# Machine-learning estimates for possibly hypothetical materials (not calculations)

ML-r²SCAN with HSE06 band edges predicts that Lu5Si3 on Si(001), with segregated Au (remark: this method failed a lab check) has an electron barrier height of 0.19 eV.
ML-r²SCAN with HSE06 band edges gives Ti3Ga on Ge (111) (remark: this method failed a lab check) an electron barrier height of 0.49 eV.
ML-r²SCAN with HSE06 band edges predicts that YRh on 6H-SiC (000-1) (remark: this method failed a lab check) has an electron barrier height of 1.69 eV.
ML-r²SCAN with HSE06 band edges predicts that GdB2 on Ge (001) (remark: this method failed a lab check; 4f levels left out) has an electron barrier height of 0.35 eV.
ML-r²SCAN with HSE06 band edges gives Ni2B on Si (001), with interfacial H (remark: this method failed a lab check) an electron barrier height of 0.56 eV.
ML-r²SCAN with HSE06 band edges predicts that TiIr3 on β-Ga2O3 (100) (remark: this method failed a lab check) has an electron barrier height of 0.54 eV.
ML-r²SCAN with HSE06 band edges gives Sc3CoC4 on Si (111) (remark: this method failed a lab check) an electron barrier height of 0.37 eV.
ML-r²SCAN with HSE06 band edges predicts that ScPd3 on GaN (000-1) (remark: this method failed a lab check) has an electron barrier height of 0.44 eV.
ML-r²SCAN with HSE06 band edges predicts that CaAg on F-terminated diamond (110) (remark: this method failed a lab check) has an electron barrier height of 0.63 eV.
ML-r²SCAN with HSE06 band edges predicts that VB on Ge(110) (remark: this method failed a lab check) has an electron barrier height of 0.51 eV.
ML-r²SCAN with HSE06 band edges predicts that Y5Si3 on β-Ga2O3(010) (remark: this method failed a lab check) has an electron barrier height of 0.08 eV.
ML-r²SCAN with HSE06 band edges gives Nb5Si3 on AlN (0001) (remark: this method failed a lab check) an electron barrier height of 2.47 eV.
ML-r²SCAN with HSE06 band edges gives K on GaN(0001) (remark: this method failed a lab check) an electron barrier height of -0.03 eV.
ML-r²SCAN with HSE06 band edges gives NbRh3 on AlSb(110) (remark: this method failed a lab check) an electron barrier height of 1.02 eV.
ML-r²SCAN with HSE06 band edges predicts that V2C on Si (110), with interfacial Er (remark: this method failed a lab check; 4f levels left out) has an electron barrier height of 0.29 eV.
ML-r²SCAN with HSE06 band edges gives Au3Cu on Cd2SeTe (110) (remark: this method failed a lab check) an electron barrier height of 0.09 eV.
ML-r²SCAN with HSE06 band edges gives YC2 on O-terminated diamond (001) (remark: this method failed a lab check) an electron barrier height of 3.70 eV.
ML-r²SCAN with HSE06 band edges predicts that Zr2Si on c-BN (110) (remark: this method failed a lab check) has an electron barrier height of 3.14 eV.
ML-r²SCAN with HSE06 band edges gives Ag3In on Ge (001) (remark: this method failed a lab check) an electron barrier height of 0.66 eV.
ML-r²SCAN with HSE06 band edges predicts that Mo3Ge on ZnO (10-10) (remark: this method failed a lab check) has an electron barrier height of -0.02 eV.
ML-r²SCAN with HSE06 band edges predicts that Mg2La on Si (110) (remark: this method failed a lab check) has an electron barrier height of 0.42 eV.
ML-r²SCAN with HSE06 band edges gives HfNi2Si2 on GaAs (110) (remark: this method failed a lab check) an electron barrier height of 0.59 eV.
ML-r²SCAN with HSE06 band edges predicts that ZrRu on ZnO(000-1) (remark: this method failed a lab check) has an electron barrier height of 0.19 eV.
ML-r²SCAN with HSE06 band edges gives Hf3Rh5 on 3C-SiC (110) (remark: this method failed a lab check) an electron barrier height of 0.68 eV.
ML-r²SCAN with HSE06 band edges predicts that NbSn2 on BeTe (110) (remark: this method failed a lab check) has an electron barrier height of 1.87 eV.
ML-r²SCAN with HSE06 band edges predicts that ScIr on CdZnTe2 (001) (remark: this method failed a lab check) has an electron barrier height of 0.63 eV.
ML-r²SCAN with HSE06 band edges gives ScSe on diamond (110) (remark: this method failed a lab check) an electron barrier height of 4.30 eV.
ML-r²SCAN with HSE06 band edges gives ZrZn2 on AlGaN2 (000-1) (remark: this method failed a lab check) an electron barrier height of 1.84 eV.
ML-r²SCAN with HSE06 band edges gives MgIr2 on Si (110), with interfacial S (remark: this method failed a lab check) an electron barrier height of 0.49 eV.
ML-r²SCAN with HSE06 band edges predicts that Pd2As on AlSb (001) (remark: this method failed a lab check) has an electron barrier height of 0.98 eV.
ML-r²SCAN with HSE06 band edges predicts that GdB2 on c-BN (110) (remark: this method failed a lab check; 4f levels left out) has an electron barrier height of 2.41 eV.
ML-r²SCAN with HSE06 band edges predicts that Pt3Si on 6H-SiC (000-1) (remark: this method failed a lab check) has an electron barrier height of 0.87 eV.